Machine-learning estimates (not calculations)

CsTlSnS₃ (space group No. 12) / ML-r2SCAN+rVV10, averaged at 300 K / direction-averaged hole mass 1.47 mₑ
K2MgMo3O8 (space group R3m) / ML-DFT (r2SCAN) / effective mass of holes 3.8 mₑ
Li₂MgSe₂ (space group No. 160) / ML-r2SCAN+rVV10 / effective mass of holes 1.19 mₑ
Mn₃TiTc₂O₉ (space group No. 9) / ML-r2SCAN+U / effective mass of holes 6.6 mₑ
Na2LaReN4 (space group I-4) / ML-DFT (r2SCAN) / effective mass of holes 3.9 mₑ
CrH₂P₃C₁₀·2H₂O (space group No. 13) / ML-r2SCAN+U+rVV10 / effective mass of holes 6.6 mₑ
Cs₂AgTaS₄ (space group No. 70) / ML-r2SCAN+rVV10 / effective mass of holes 2.25 mₑ
K8Rb2Nb6WO27 (space group P-1) / ML-DFT (r2SCAN) / effective mass of holes 26.4 mₑ
NF₃·HF (space group No. 2) / ML-r2SCAN+rVV10, averaged at 300 K / direction-averaged hole mass 16.2 mₑ
BaTiGe2Pb3O10 (space group C2/m) / ML-DFT (r2SCAN) / effective mass of holes 1.64 mₑ
PbGaIO₅ (space group No. 15) / ML-DFT (r2SCAN) / effective mass of holes 2.11 mₑ
GdPaZr4O12 (space group C2/m) / ML-DFT (r2SCAN) / effective mass of holes 2.32 mₑ
Ca₃Sc₂UO₉ (space group No. 164) / ML-DFT (r2SCAN) / effective mass of holes 1.76 mₑ
BaAs₂O₆ (space group No. 15) / ML-DFT (r2SCAN) / effective mass of holes 2.39 mₑ
Ag₃GaSiO₅ (space group No. 143) / ML-DFT (r2SCAN) / effective mass of holes 4.7 mₑ
Sn(SeO₃)₂ (space group No. 14) / ML-DFT (r2SCAN) / effective mass of holes 4.6 mₑ
Li₃V₄Cu₆Au₃S₁₆ (space group No. 2) / ML-DFT (r2SCAN) / effective mass of holes 2.67 mₑ
HfNbO₄ (space group No. 12) / ML-DFT (r2SCAN) / effective mass of holes 2.76 mₑ
Se₁₁H₁₇NO₅ (space group No. 4) / ML-r2SCAN+rVV10 / effective mass of holes 3.7 mₑ
Pb₂GdSbO₆ (space group No. 12) / ML-DFT (r2SCAN) / effective mass of holes 1.34 mₑ
K₃AsO₄ (space group No. 62) / ML-DFT (r2SCAN) / effective mass of holes 14.1 mₑ
Y₃Pa₂NbPt₃O₁₈ (space group No. 163) / ML-r2SCAN+rVV10, averaged at 300 K / direction-averaged hole mass 2.85 mₑ
SbTiO₃ (space group No. 148) / ML-r2SCAN+U / effective mass of holes 0.60 mₑ
Ba₃Sr₄Te₉Pb₂ (space group No. 79) / ML-r2SCAN+rVV10 / effective mass of holes 0.87 mₑ